Surrogate-model predictions

We ran ML-predicted r2SCAN+rVV10 on a hexagonal TaS2 (0001)/hexagonal Nb3Se4 (11-20) stack and found that its ideal work of separation is 0.4 J m⁻².
When a tetragonal MnIr (112)/cubic Ir (110) stack is calculated with ML-predicted r2SCAN+rVV10, the ideal work of separation is 6.1 J m⁻².
When Li(110) on TiO2(110) (rutile structure) is calculated with ML-predicted r2SCAN+rVV10 (remark: this method failed a lab check: a work of adhesion's change between two substrates), the ideal work of separation is 2.4 J m⁻².
We ran ML-predicted r2SCAN+rVV10 on a cubic Y2Ti2O7 (110)/cubic InP (110) stack and found that its ideal work of separation is 0.6 J m⁻².
When a cubic Ti3InN (100)/tetragonal InGaP2 (112) [zincblende (110)] stack is calculated with ML-predicted r2SCAN+rVV10 (remark: this method failed a lab check: work of separation), the ideal work of separation is 2.3 J m⁻².
We ran ML-predicted r2SCAN+rVV10 on a cubic BaMoO3 (111)/cubic NdB6 (111) stack and found that its ideal work of separation is 2.8 J m⁻².
When Pm-3m HoTl(111) on Fm-3m ScSe(100) is calculated with ML-predicted r2SCAN+rVV10, the ideal work of separation is 1.2 J m⁻².
We ran ML-predicted r2SCAN+rVV10 on a tetragonal NbGa3 (112)/orthorhombic GeS (001) stack (remark: this method failed a lab check: work of separation) and found that its ideal work of separation is 0.9 J m⁻².
We ran ML-predicted r2SCAN+rVV10 on a tetragonal Ti5Si4 (001)/cubic Ni (100) stack and found that its ideal work of separation is 4.5 J m⁻².
We ran ML-predicted r2SCAN+rVV10 on a cubic HfC (100)/orthorhombic Co2Si (100) stack and found that its ideal work of separation is 4.1 J m⁻².
When Fm-3m ScB12(110) on Fm-3m SrF2(110) is calculated with ML-predicted r2SCAN+rVV10 (remark: this method failed a lab check: work of separation), the ideal work of separation is 1.2 J m⁻².
When a tetragonal Cr5B3 (101)/cubic Yb (100) stack is calculated with ML-predicted r2SCAN+rVV10, the ideal work of separation is 2.8 J m⁻².
We ran ML-predicted r2SCAN+rVV10 on a hexagonal MoC (10-10)/orthorhombic BaTiO3 (100) stack (remark: this method failed a lab check: work of separation) and found that its ideal work of separation is 1.4 J m⁻².
We ran ML-predicted r2SCAN+rVV10 on a tetragonal Ba3TiS5 (001)/orthorhombic SrHfO3 (101) stack and found that its ideal work of separation is 1.1 J m⁻².
When R-3m HgIn(01-12) on Fm-3m ZrN(100) is calculated with ML-predicted r2SCAN+rVV10, the ideal work of separation is 1.4 J m⁻².
We ran ML-predicted r2SCAN+rVV10 on a cubic NdMg2 (100)/cubic Mo (110) stack and found that its ideal work of separation is 2.9 J m⁻².